# Surrogate-model predictions for real and hypothetical materials (not first-principles results)

crystal; space group; system; theory; remark; result
Ca15Al4Si20Au6; No. 156; -; ML-r2SCAN; -; formation energy -0.59 eV atom⁻¹
interface between PdTe and AlGaN2(000-1); -; -; ML-r2SCAN with HSE06 band edges; this method failed a lab check; barrier height Φ_Bn 2.89 eV
Li5VO4; No. 2; -; ML-r2SCAN+U; -; m_e* 12.1 m₀
LiAgInF5; C2/c; -; ML-r2SCAN+rVV10; -; hole effective mass 14.8 m₀
Cs4K4FeO5(N3)3F; No. 1; -; ML-r2SCAN+rVV10; -; estimated VBM–CBM gap 0.88 eV
a-GeSeO (atomic ratio Ge:Se:O = 6:82:12); -; -; ML-r2SCAN+D3; a learned potential made the glass; formation energy per atom -0.10 eV atom⁻¹
Ti6RhAl2; No. 189; -; ML-r2SCAN; -; formation energy -0.39 eV atom⁻¹
Sr6CaHf(BO3)6; No. 148; europium on the strontium site (Eu_Sr), at the defect's most favorable μ limit; ML-r2SCAN with HSE06 band edges; further charges may be stable; E_form (E_F at midgap) 0.05 eV
a-SiO2/a-HfO2 heterostructure with a ternary oxide interlayer of 75 cation% Ac and 25 cation% Tb; -; -; ML-r2SCAN; "a learned potential made the glass; this method failed a lab check; the HfO2 is largely crystalline"; threshold voltage shift ΔV_th -0.556 V
Ca4V2O9; P42/mcm; (112) surface, from the bulk band edges; ML-HSE06; -; IP 6.12 eV
BiMgAl3; No. 63; -; ML-r2SCAN; -; estimated VBM–CBM gap 0.00 eV
Ba2Bi2As6P; No. 225; -; ML-r2SCAN+rVV10; -; ω_p 3.68 eV
MgAl2O4 (magnesium aluminum oxide); No. 62; nitrogen on the oxygen site (N_O); ML-r2SCAN with HSE06 band edges; further charges may be stable; (0/-) defect level above the top of the valence band 2.06 eV
SrAlSbO5; No. 15; -; ML-r2SCAN; -; formation energy -2.65 eV atom⁻¹
As5Te6; No. 166; neutral arsenic vacancy (V_As), under arsenic-rich conditions; ML-r2SCAN; -; formation energy E_f -0.68 eV
interface between ScCo and ZnS(001); -; -; ML-r2SCAN with HSE06 band edges; this method failed a lab check; barrier height Φ_Bn 0.79 eV